Surrogate-model predictions

Au(001)/KBr(110) interface
functional: surrogate r²SCAN+rVV10
remark: this method failed a lab check: a work of adhesion's change between two substrates
work of separation: 0.49 J/m²

Im-3m Cs(110) on Fd-3m La2Hf2O7(110)
functional: surrogate r²SCAN+rVV10
remark: this method failed a lab check: work of separation
work of separation: 0.42 J/m²

Ir3Si4(100) [Pnma]/SrNbO3(010) [Pnma] interface
functional: surrogate r²SCAN+rVV10
work of separation: 2.18 J/m²

Fdd2 Y3Ge5(010) on P42/mnm MoO2(100)
functional: surrogate r²SCAN+rVV10
work of separation: 1.82 J/m²

P63/mcm Y5Si3(0001) on P63/mmc Co(0001)
functional: surrogate r²SCAN+rVV10
work of separation: 3.2 J/m²

NbP(001) [I41md]/MgCu2(100) [Fd-3m] interface
functional: surrogate r²SCAN+rVV10
work of separation: 3.33 J/m²

IrSi(011) [Pnma]/LiH(100) [Fm-3m] interface
functional: surrogate r²SCAN+rVV10
remark: this method failed a lab check: work of separation
work of separation: 1.09 J/m²

NbPd3(112) [I4/mmm]/ScSi(001) [Cmcm] interface
functional: surrogate r²SCAN+rVV10
work of separation: 3.09 J/m²

Pd5B2(201) [C2/c]/Li2PdO2(011) [Immm] interface
functional: surrogate r²SCAN+rVV10
remark: this method failed a lab check: work of separation
work of separation: 1.29 J/m²

Ir(111) on B-ended W2B(001) (CuAl2 structure)
functional: surrogate r²SCAN+rVV10
remark: this method has passed no lab check, and failed one on pairs that react
work of separation: 4.67 J/m²

Ce(001)/β-silicon nitride-type Si3N4(0001) interface
functional: surrogate r²SCAN+rVV10
remark: this method failed its lab check
work of separation: 2.84 J/m²

BaSnO3(100) [Pm-3m]/RbSmS2(0001) [R-3m] interface
functional: surrogate r²SCAN+rVV10
work of separation: 0.52 J/m²

ZrCoBi(100) [F-43m]/ZnIn2Te4(100) [I-4] interface
functional: surrogate r²SCAN+rVV10
work of separation: 1.39 J/m²

NdMg2(110) [Fd-3m]/GaGeTe(0001) [R-3m] interface
functional: surrogate r²SCAN+rVV10
remark: this method failed a lab check: work of separation
work of separation: 0.96 J/m²

Pnma LaInO3(110) on F-43m ZnSe(110)
functional: surrogate r²SCAN+rVV10
work of separation: 0.69 J/m²

YSi2(103) [I41/amd]/Ta2AlC(0001) [P63/mmc] interface
functional: surrogate r²SCAN+rVV10
work of separation: 3.96 J/m²

P63/mcm Sc5Si3(10-10) on Pm-3m TiRu(111)
functional: surrogate r²SCAN+rVV10
work of separation: 4.3 J/m²

I4/mmm TiAl3(001) on P63/mmc V2GaC(0001)
functional: surrogate r²SCAN+rVV10
work of separation: 4.41 J/m²

P6/mmm La10Si8O3(10-10) on P-31m Ta2N(0001)
functional: surrogate r²SCAN+rVV10
work of separation: 3.15 J/m²

Pmc21 AlInN2(100) [wurtzite (11-20)] on Fd-3m C(100)
functional: surrogate r²SCAN+rVV10
work of separation: 4.42 J/m²

SrMg(110) [Pm-3m]/LiPd(10-10) [P-6m2] interface
functional: surrogate r²SCAN+rVV10
work of separation: 2.41 J/m²

TbHg(110) [Pm-3m]/ScAlO3(001) [Pnma] interface
functional: surrogate r²SCAN+rVV10
remark: this method failed a lab check: work of separation
work of separation: 1.94 J/m²

Ra(110) [Im-3m]/TiSi(001) [Pnma] interface
functional: surrogate r²SCAN+rVV10
work of separation: 1.36 J/m²

Ir(001)/Li2O(111) interface
functional: surrogate r²SCAN+rVV10
remark: this method failed a lab check: a work of adhesion's change between two substrates
work of separation: 1.06 J/m²